Approximate values: calculated results with some random noise added.

Property: metastable transition level below conduction band (-2/-3); system: a missing Ti atom adjacent to an interstitial H atom in anatase titania; approximate HSE06 value: 2.33 eV.
For reference, the approximate HSE06 binding energy (positive if they attract) (between neutral defects) for Al on Si's site next to F on O's site in Si2N2O (Cmc21) (remark: the host may rearrange around F_O(0)) is about 5.02 eV.
With the approximate r²SCAN functional, the lowest energy found relative to the nearest pair (charge -1, 5.28 Å apart) for a P-on-Se substitution adjacent to a missing W atom in 2H-tungsten diselenide (No. 194) (remark: P_Se–v_W can rearrange into a lower defect) works out to 0.11 eV.
Applied to a Ca-on-Zr substitution adjacent to a Sc-on-Zr substitution in baddeleyite (zirconium dioxide) (remark: the host may rearrange around Ca_Zr–Sc_Zr(0); the host may rearrange around Ca_Zr–Sc_Zr(-1)), approximate PBE0 gives the transition level above valence band (0/-1) as 2.1 eV.
[approximate HSE06] The binding energy (positive if they attract) (N_O(+1) + N_O(+2) → N_O–N_O(+3)) for N on O's site next to N on O's site in monoclinic ZrO2 (P21/c) is about 3.74 eV.
In the case of a Zn-on-Al substitution adjacent to an interstitial H atom in aluminum nitride, the transition level above valence band (+1/0) from approximate PBE0 is about 0.49 eV.
With the approximate r2SCAN+rVV10 functional, the work of separation for rhombohedral antimony telluride (0001) on top of monoclinic indium germanate (010) works out to 0.4 J/m².
Applied to substitutional As on Si site 4 (1 Ti and 4 Si neighbors) in layer 2 of the a-Ti₀.₅₀Si₀.₅₀/Si interface (sample 15), approximate r2SCAN (VASP, relaxed) gives the shift of the electron barrier as about -0.21 eV.
System: a N-on-O substitution adjacent to a missing O atom in hexagonal lanthana (remark: a level of N_O–v_O may be missing); functional: approximate PBE0; binding energy (positive if they attract) (N_O(-1) + v_O(+2) → N_O–v_O(+1)): about 0.38 eV.
